A fitted model's guesses for materials that may not exist:

We ran ML-r2SCAN meta-GGA on Nb3ON2 in No. 194 and found that its orientation-averaged linear expansion coefficient α(300 K) is 5.7 ppm/°C.

We ran ML-DD-RSH-CAM on substitutional F on the S site (FS) in lead lutetium gold sulfide (PbLuAuS3) in No. 43 (remark: further charges may be stable) and found that its E(0/−) - E_VBM is 1.65 eV.

When the LaAlxSc1−xO3 (x = 0.25)/PbHfO3 heterojunction, coherently strained to (001)-oriented SrZr0.75Sn0.25O3 is calculated with an ML model of a dielectric-dependent hybrid + spin-orbit coupling (remark: this method failed a lab check), the valence band discontinuity ΔE_v (positive if higher in LaAl0.25Sc0.75O3) is -0.77 eV.

When amorphous Te64Bi23W8Hf5 oxide is calculated with ML-r²SCAN+rVV10 (remark: a learned potential made the glass), the formation energy is -1.41 eV atom⁻¹.

We ran ML-r²SCAN+rVV10 on Sr2MgBiP in P21/m and found that its bulk modulus K is 35.6 GPa.

When substitutional Sb on the Ge site (Sb_Ge) in V12Ge4Rh9O27 in No. 8 is calculated with an ML model of the study of a defect (r²SCAN, against HSE06's band edges, with one trapped carrier's self-interaction removed) (remark: further charges may be stable), the defect formation energy at mid-gap under the most favorable growth conditions is 0.88 eV.

We ran ML-r2SCAN meta-GGA on VInGe2Se6(001) surface in No. 111 and found that its r2SCAN-calculated adsorption energy E_ads for OH is 1.20 eV.

When manganese scandium fluoride (MnScF5) in No. 15 is calculated with ML-r²SCAN+U (remark: without LO-TO splitting), the top zone-centre optical mode is 577 1/cm.

We ran ML-DD-RSH-CAM on S vacancy in Rb2BaCr2S8 in R-3m (remark: further charges may be stable) and found that its E(+/0) - E_VBM is 1.44 eV.

When P63/mmc Ti2InN(10-10) on Fm-3m SrTe(100), fit 2 is calculated with ML-r²SCAN+rVV10 with HSE06 band edges (remark: this method failed a lab check), the Schottky barrier to the conduction band is 0.61 eV.

When amorphous P23.4Al7.1Sr1.6O62.5N5.4 is calculated with ML-r²SCAN+rVV10 (remark: a learned potential made the glass), the mass density (ρ) is 2.63 g/cm^3.

We ran ML-HSE06 hybrid DFT on TlCo2Ga2O6(AsO4) in No. 45 and found that its predicted band-gap energy is 2.63 eV.

We ran ML-r2SCAN meta-GGA on Mg2Au on Si(111), with segregated In and found that its interface energy is 0.74 J/m2.

We ran ML-HSE06 hybrid DFT on a vacant Sr site (VSr) in SrLuCuSe2S in No. 63 (remark: further charges may be stable) and found that its E(0/−) - E_VBM is 0.06 eV.

When potassium osmium niobium oxide (K3OsNb2O9) in No. 63 is calculated with ML-r2SCAN meta-GGA, the E_f is -2.32 eV atom⁻¹.

When amorphous Sr-Al-Si-O (cation ratio Sr:Al:Si = 67:19:14) is calculated with ML-r2SCAN meta-GGA (remark: a learned potential made the glass), the predicted electronic gap counting tail states is 3.52 eV.

When substitutional F on the Te site (FTe) in Ga2TeS2 in No. 109 is calculated with ML-DD-RSH-CAM (remark: further charges may be stable), the E(0/−) - E_VBM is 1.96 eV.

When Fm-3m PbF2(110) deposited on P63/mmc BaAgP(10-12) is calculated with ML-r²SCAN+rVV10 with HSE06 band edges, the valence band discontinuity ΔE_v (positive if higher in PbF2) is -3.97 eV.

We ran ML-r²SCAN with HSE06's shift on amorphous Hf-Si-Al-O (cation ratio Hf:Si:Al = 67:26:7) (remark: a learned potential made the glass; this method failed a lab check) and found that its predicted Tauc gap is 5.75 eV.

When a (101) slab of Ca2Au2Bi intermetallic in No. 65 is calculated with ML-r²SCAN+rVV10, the work function Φ is 3.48 eV.

When substitutional N on the O site (NO) in Ba2Ca(BO3)2 in No. 12 is calculated with ML-r²SCAN with HSE06 band edges (remark: further charges may be stable), the E(+/0) - E_VBM is 0.90 eV.

When Li(NH3)2NH2 in No. 20 is calculated with ML-r²SCAN+rVV10, the effective mass of holes is 5.7 m_0.

We ran ML-r²SCAN+rVV10 on amorphous Ti-H (13 at.% H, balance Ti, mass density 2.633 g cm⁻³) (remark: a learned potential made the glass) and found that its formation energy is 0.13 eV atom⁻¹.

We ran ML-r2SCAN meta-GGA on Sn3Rh intermetallic in No. 223 and found that its electron-phonon resistivity at 300 K is 44.1 μΩ cm.